{"formula": "Zn(0001) bonded to BeO(10−10)", "xc": "ML-r2SCAN+rVV10 with HSE06 band edges", "electron barrier height [eV]": 4.9}
{"formula": "K(110) bonded to MoO3(100)", "xc": "ML-r2SCAN+rVV10 with HSE06 band edges", "electron barrier height [eV]": 0.3}
{"formula": "Rh(111) bonded to LiGaO2(100)", "xc": "ML-r2SCAN+rVV10 with HSE06 band edges", "electron barrier height [eV]": 2.0}
{"formula": "Tl(0001) on LaScO3(100) (orthorhombic perovskite structure)", "xc": "ML-r2SCAN+rVV10 with HSE06 band edges", "electron barrier height [eV]": 2.3}